{"formula": "monoclinic KFeSiO4(100) slab", "sg": "#4", "case": "from the bulk band edges", "xc": "ML-r2SCAN", "ionisation energy [eV]": 5.6}
{"formula": "Mg3Si6O12N2", "sg": "P-3", "case": "(10-11) surface, from the bulk band edges", "xc": "ML-r2SCAN", "ionisation energy [eV]": 7.5}
{"formula": "orthorhombic Ac3NbO7(011) slab", "sg": "#20", "case": "from the bulk band edges", "xc": "ML-r2SCAN", "ionisation energy [eV]": 5.7}
{"formula": "monoclinic AcB3O6(010) slab", "sg": "#15", "case": "from the bulk band edges", "xc": "ML-HSE06", "ionisation energy [eV]": 8.0}
{"formula": "Sr2TaN3", "sg": "Cmce", "case": "(021) surface, from the bulk band edges", "xc": "ML-r2SCAN", "ionisation energy [eV]": 2.7}
{"formula": "cubic RbPrTe2(210) slab", "sg": "#227", "case": "from the bulk band edges", "xc": "ML-HSE06", "remark": "4f levels left out", "ionisation energy [eV]": 4.7}
{"formula": "monoclinic Tl2Ag2Hf3Se8(100) slab", "sg": "#12", "case": "from the bulk band edges", "xc": "ML-HSE06", "ionisation energy [eV]": 4.6}
{"formula": "monoclinic Sr2Mg2Sb3(20-1) slab", "sg": "#12", "case": "from the bulk band edges", "xc": "ML-HSE06", "ionisation energy [eV]": 3.1}